Estimates, from a fitted model

# ML-estimated forbidden gap [electron volts]
AsSeCl: 2.2
Rb₂InAgI₆: 1.8
Cu₁.₉₂Ag₀.₀₃Zn₁.₁Sn₀.₉₆Se₄: 1.0
Ag₀.₈₅Sn₀.₇Te₀.₁₅Se₀.₃: 0.49
LiZn₂YCl₂O₃: 4.8
Sc₃NbS₇: 1.4
Cd3(SI)2: 2.6
K₂Hg₃I₈: 2.5
Nd4Cl3IO4: 4.7
Rb₂RuCl₆: 1.7
AgGeAuS₃: 1.9
BaTb₂S₄: 2.8
Ti0.94Sn0.06O2: 3.2
Bi₁.₉₇Ca₀.₀₃Se₃: 0.37
In0.29Al1.71O3: 6.2
Na0.01Li0.99FeO2: 2.1
Cs₀.₁Na₀.₄GePb₁.₇₅S₄: 2.1
Rb₃In₂Br₉: 3.4
Co0.84Ga0.16O: 2.7
Ba₁.₉₉Sr₀.₀₁ZnO₃: 4.0
Cu₂Zn₀.₆₆Mg₀.₃₄SnS₄: 1.5
La₂Al₂Ag₂S₃Cl₈: 3.8
HoInSr2Te5: 1.4
Sr₁.₄₈La₀.₅₂FeBiO₆ (C2/m, no. 12): 1.7
FeSbSe: 0.26
Sb₃AlI₃: 1.3
AlHC₂N₄: 5.1
Rb₂BaO₂: 3.3
Na₂Ga₂GeO₆: 4.5
Cs₂WO₂.₄₁Cl₃.₅₉: 3.5
KTe0.95Se0.05: 1.3
SiPtS₃: 1.9